Surrogate-model predictions

ML-r2SCAN+rVV10 run on R-3c LaCuO3(11-20) on Fm-3m Ir2P(110) finished: work of separation = 2.1 J/m²
ML-r2SCAN+rVV10 run on zircon-type YVO4(100)/orthorhombic Cu3AsS4(010) interface finished: work of separation = 0.72 J/m²